# Approximate values from a learned model for materials that may not exist (not first-principles results)

* interface of InGaAs (In content 25%) with InGaAs (In content 31.25%) (substrate: InP(001)): ML-HSE06+SOC (remark: this method failed a lab check) valence band offset (first layer relative to the second layer) 0.02 eV
* interface of InAlSb (In content 37.5%) with In0.25Al0.75As0.1875Sb0.8125 (substrate: Al0.5625Ga0.4375Sb(110)): ML-HSE06+SOC (remark: this method failed a lab check) valence band offset (first layer relative to the second layer) 0.27 eV
* interface of AlAsP (P content 18.75%) with InGaP (In content 68.75%) (substrate: GaAs(001)): ML-HSE06+SOC (remark: this method failed a lab check) valence band offset (first layer relative to the second layer) -0.21 eV
* interface of In0.3125Ga0.6875As0.375Sb0.625 with InAlSb (In content 12.5%) (substrate: InAs(001)): ML-HSE06+SOC (remark: this method failed a lab check) valence band offset (first layer relative to the second layer) 0.16 eV
* interface of Hg0.1875Mg0.8125S0.3125Se0.6875 with In0.1875Al0.8125As0.625Sb0.375 (substrate: InP(110)): ML-HSE06+SOC (remark: this method failed a lab check) valence band offset (first layer relative to the second layer) -1.64 eV
* GaAs0.75P0.25/In0.1875Ga0.8125As0.6875P0.3125 on GaAs(001): ML-HSE06+SOC (remark: this method failed a lab check) valence band offset (first layer relative to the second layer) 0.02 eV
* interface of In0.5Al0.125Ga0.375As with In0.375Al0.25Ga0.375As0.125P0.875 (substrate: GaAs(001)): ML-HSE06+SOC (remark: this method failed a lab check) valence band offset (first layer relative to the second layer) 0.62 eV
* In0.3125Ga0.6875As0.4375Sb0.5625/Zn0.9375Mg0.0625Te on AlAs0.5Sb0.5(001): ML-HSE06+SOC (remark: this method failed a lab check) valence band offset (first layer relative to the second layer) 0.54 eV
* interface of MgSe with Zn0.6875Cd0.3125Se0.25Te0.75 (substrate: InAs(001)): ML-HSE06+SOC (remark: this method failed a lab check) valence band offset (first layer relative to the second layer) -1.52 eV
* interface of InGaP (In content 50%) with Al0.8125Ga0.1875As0.5625P0.4375 (substrate: Al0.25Ga0.75As(001)): ML-HSE06+SOC (remark: this method failed a lab check) valence band offset (first layer relative to the second layer) 0.12 eV
* interface of AlSb with In0.6875Al0.3125P0.5Sb0.5 (substrate: InAs(001)): ML-HSE06+SOC (remark: this method failed a lab check) valence band offset (first layer relative to the second layer) 0.13 eV
* interface of InGaAs (In content 12.5%) with AlAsP (P content 12.5%) (substrate: ZnS0.375Te0.625(110)): ML-HSE06+SOC (remark: this method failed a lab check) valence band offset (first layer relative to the second layer) 0.56 eV
* interface of In0.4375Al0.5625As0.375Sb0.625 with CdS (substrate: InAs(001)): ML-HSE06+SOC (remark: this method failed a lab check) valence band offset (first layer relative to the second layer) 1.48 eV
* interface of InGaAs (In content 37.5%) with AlAsSb (Sb content 50%) (substrate: In0.5625Al0.4375As(001)): ML-HSE06+SOC (remark: this method failed a lab check) valence band offset (first layer relative to the second layer) 0.12 eV
* interface of SiGe (Ge content 87.5%) with InAlAs (In content 25%) (substrate: GaAs(110)): ML-HSE06+SOC (remark: this method failed a lab check) valence band offset (first layer relative to the second layer) 0.84 eV
* interface of SiGe (Ge content 25%) with GaAsP (P content 12.5%) (substrate: Si0.40625Ge0.59375(001)): ML-HSE06+SOC (remark: this method failed a lab check) valence band offset (first layer relative to the second layer) -0.02 eV